Approximate values from a learned model

compound; space group; system; functional; remark; result
Ga8Ge7S85 glass (at.%); -; -; ML-HSE06; a learned potential made the glass; estimated band gap excluding tail states 2.72 eV
V14ZnCr2GaFe14; Cmmm; -; ML-r2SCAN; -; unscreened plasma frequency 3.19 eV
K6Si2O7; P2_1/c; substitutional nitrogen impurity at the oxygen site; ML-r²SCAN with HSE06 band edges; further charges may be stable; trap level E_t − E_v (1+/0) 0.71 eV
dimolybdenum boride contact on cadmium selenide (000-1); -; -; ML-r²SCAN with HSE06 band edges; this method failed a lab check; φ_Bn 0.16 eV
La62Cr20H18 glass (at.%, 2.187 g/cm3); -; -; ML-r2SCAN; a learned potential made the glass; static dielectric constant 17.2
Ga8SbAs8; C2/m; -; ML-DD-RSH-CAM; -; estimated energy band gap 0.54 eV
lead titanate/BaxPb1−xTiO3 (x = 0.5) heterostructure (substrate: Ba0.5Pb0.5Hf0.75Sn0.25O3(001)); -; -; an ML model of a dielectric-dependent hybrid+SOC; this method failed a lab check; CBO (Ba0.5Pb0.5TiO3 relative to PbTiO3) -0.05 eV
RbRuSe2; C2/c; (130) surface; ML-r2SCAN; -; specific surface energy 0.19 J/m2
Tl2Se2O5; P1; -; ML-r2SCAN; without LO-TO splitting; highest phonon wavenumber at q = 0 (without LO–TO splitting) 802 cm⁻¹
Ca4NpBi2O11(010); P2_1/c; -; ML-r2SCAN; -; ionization potential 5.39 eV
CaMgS2(010); Pmmn; -; ML-RPBE; -; RPBE adsorption energy of H 1.74 eV
Rh2Si contact on Cd2SeTe(001); -; -; ML-r2SCAN; -; interface energy E_int 1.16 J/m2
Mn2Pd3PtSe3O18; R3; -; ML-HSE06; -; high-frequency dielectric constant ε_∞ 5.59
Ba8Tl6FePo15Rh3; Cm; -; ML-r²SCAN+rVV10; -; bulk modulus B_0 31.3 GPa
Sr2MnAlSe5; Cc; strontium-on-manganese antisite, in the growth that favours it most; ML-r²SCAN with HSE06 band edges; further charges may be stable; defect formation energy at mid-gap 1.38 eV
CdZr on amorphous HfO2; -; -; ML-r2SCAN; a learned potential made the glass; ideal work of separation with unrelaxed surfaces 1.76 J/m2
(Y2O3)0.458(La2O3)0.208(SiO2)0.333 glass; -; -; ML-r2SCAN; a learned potential made the glass; ΔE_f -3.47 eV atom⁻¹
ScHf5Ge4; Amm2; (012) surface; ML-r2SCAN; -; specific surface energy 1.82 J/m2
Lu5Si3 contact on germanium(111); -; -; ML-r2SCAN; -; interface energy E_int -0.07 J/m2
indium(001)/1L-SnO junction; -; -; ML-r²SCAN+rVV10 with HSE06 band edges; this method failed a lab check; φ_Bn 1.67 eV
glassy Al52Zr39Hf9 (at.%); -; -; ML-r²SCAN+rVV10; a learned potential made the glass; modulus of elasticity in tension 118 GPa
Sc3Ca4WTc4Ru4(210); Fm-3m; -; ML-r2SCAN; -; specific surface energy 1.30 J/m2
(SiO2)0.634(La2O3)0.159(TiO2)0.146(Y2O3)0.061 glass; -; -; an ML model of a learned potential; -; specific mass 3.90 g/cm³
amorphous Al0.5P0.5O1.22N0.52 on Si; -; -; ML-r²SCAN with hybrid band edges; "a learned potential made the glass; this method failed a lab check"; CBO (Al0.5P0.5O1.22N0.52 relative to Si) 2.45 eV
Si0.89La0.06Ta0.05O1.402N0.395 glass; -; -; ML-r2SCAN; a learned potential made the glass; estimated energy gap including band tails 3.04 eV
PaIrS4; Cccm; neutral iridium vacancy, Ir-rich; ML-r²SCAN+rVV10; -; defect formation energy 3.20 eV
TiNb3Te6(0001); P6_322; -; ML-RPBE; -; RPBE adsorption energy of S -1.75 eV
molybdenum monoboride contact on O-terminated diamond(001); -; -; ML-r²SCAN with HSE06 band edges; this method failed a lab check; φ_Bn 3.38 eV
niobium disulfide/1L-SnS junction; -; -; ML-r²SCAN+rVV10 with HSE06 band edges; this method failed a lab check; φ_Bn 1.88 eV
amorphous Dy0.6Ga0.4O1.5/silicon heterojunction; -; -; ML-r²SCAN with hybrid band edges; "a learned potential made the glass; this method failed a lab check; 4f levels left out"; CBO (Dy0.6Ga0.4O1.5 relative to Si) 1.00 eV
Bi3Fe on amorphous ZrO2; -; -; ML-r2SCAN; a learned potential made the glass; ideal work of separation with unrelaxed surfaces 0.18 J/m2
Cu2MgGeTe4; I-42m; substitutional nitrogen impurity at the tellurium site; ML-DD-RSH-CAM; further charges may be stable; acceptor ionization energy (0/1-) 0.05 eV